Neural-network predictions for materials that may not exist:

ML-RPBE gives In6GeSe7S3(10-13) surface [P-3m1] an Ead of Cl using RPBE of -0.27 eV.
an ML model of the study of adsorption in HSE06 (starting from r²SCAN's structures) predicts that strontium metasilicate(010) surface [Cmme] has an adsorption energy E_ads of OH calculated with the HSE06 hybrid functional of 2.20 eV.
ML-RPBE predicts that Ru2Zr3Si4(001) surface [C2/m] has an Ead of H using RPBE of -0.58 eV.
ML-RPBE gives Zn3CaO4(100) surface [P-43m] an Ead of C using RPBE of 4.32 eV.
ML-r2SCAN meta-GGA gives Ga3Pd2Nd(010) surface [Amm2] a ΔE_ads(CH3) at the r²SCAN level of 0.38 eV.
ML-RPBE predicts that Au4Ni14MgSbN4(001) surface [P21/m] has an Ead of O using RPBE of 1.37 eV.
ML-RPBE gives the (130) surface of BaNiPuSe3 [Cmcm] an Ead of H using RPBE of 0.11 eV.
an ML model of the study of adsorption in HSE06+D4 (starting from r²SCAN's structures) predicts that AlCo3(10-10) surface [P63/mmc] has an E_ads(O) from HSE06+D4 of -0.55 eV.
an ML model of the study of adsorption in HSE06 (starting from r²SCAN's structures) predicts that Rh6SrSiP3(11-26) surface [P-6m2] has a DFT-HSE06 adsorption energy of atomic hydrogen of -0.81 eV.
an ML model of the study of adsorption in HSE06+D4 (starting from r²SCAN's structures) predicts that the (0001) surface of MgBe2As2 [P-3m1] has an E_ads(S) from HSE06+D4 of -0.07 eV.
ML-RPBE predicts that Mn3Se2S2(001) surface [P-1] has an Ead of H using RPBE of 0.31 eV.
an ML model of the study of adsorption in HSE06+D4 (starting from r²SCAN's structures) predicts that Ga6Ni3Y2(10-10) surface [P-62m] has an E_ads(O) from HSE06+D4 of -1.96 eV.
an ML model of the study of adsorption in HSE06+D4 (starting from r²SCAN's structures) gives Ga7Se10(21-31) surface [R32] a ΔE_ads(CO) at the HSE06-D4 level of -0.61 eV.
ML-RPBE gives TiFeN2(10-11) surface [R3m] an Ead of O using RPBE of -0.13 eV.
ML-RPBE predicts that Pt3Ni8Co4Zr(100) surface [C2/m] has an Ead of N using RPBE of -0.25 eV.
ML-r2SCAN meta-GGA predicts that Sn3Co4Nb(100) surface [I4/mmm] has an E_ads(S) from r2SCAN of -2.53 eV.
ML-RPBE gives Co2HfB2(100) surface [Pmc21] an Ead of H using RPBE of -0.82 eV.
ML-r2SCAN meta-GGA predicts that Rh5Pt10Ta(0001) surface [P-31m] has an E_ads(O) from r2SCAN of 1.70 eV.
an ML model of the study of adsorption in HSE06 (starting from r²SCAN's structures) gives AuMgSb(110) surface [F-43m] a DFT-HSE06 adsorption energy of atomic hydrogen of 0.02 eV.
ML-RPBE predicts that NiRe3(10-10) surface [P63/mmc] has an Ead of H using RPBE of -0.56 eV.
ML-RPBE predicts that PdSrGe(11-20) surface [P-6m2] has an Ead of N using RPBE of 0.39 eV.
ML-RPBE predicts that GaPtBa(103) surface [Pnma] has an Ead of H using RPBE of -0.20 eV.
ML-RPBE predicts that the (001) surface of BaFeC [P4/nmm] has an Ead of O using RPBE of -1.68 eV.
ML-RPBE gives In2Mo2WC2(0001) surface [P3m1] an Ead of C using RPBE of 4.10 eV.